| crystal | space group | method | r2SCAN gap with the coupling [eV] |
|---|---|---|---|
| MgZn2MoN4 | No. 121 | ML-r2SCAN + SOC | 2.03 |
| Cs2NaCoH6 | No. 164 | ML-r2SCAN + SOC | 2.30 |